Surrogate-model predictions

## In(101) coating on KBr(110)
ML-predicted r²SCAN+rVV10 results
remark: this method failed a lab check: a work of adhesion's change between two substrates
work of interfacial separation per unit area: 0.28 J/m2

## rhombohedral SmSI(0001) covered by cubic BAs(111)A
ML-predicted r²SCAN+rVV10 results
interface separation energy: 0.24 J/m2

## P4/mmm FePd(001) on P63/m Si3N4(10-10)
ML-predicted r²SCAN+rVV10 results
remark: this method failed a lab check: work of separation
interface separation energy: 3.8 J/m2

## P42/mnm CrO2(110) on I4/mmm Ba2HfS4(110)
ML-predicted r²SCAN+rVV10 results
remark: this method failed a lab check: work of separation
interface separation energy: 1.32 J/m2